Machine-learning estimates, not calculations

Q: What does ML-HSE06 give for a nearest-neighbor pair of Ga in place of one In atom and Be at an In site in bixbyite In2O3 (remark: shallow levels aren't counted)?
A: The ε(0/-1) above the valence band maximum is 1.27 eV.

Task: estimate the surrogate HSE06 result for the Fe_Hf-Si_Hf complex in HfO2 [Pca21] (remark: shallow levels aren't counted).
Answer: transition level above valence band (-1/-2) 3.33 eV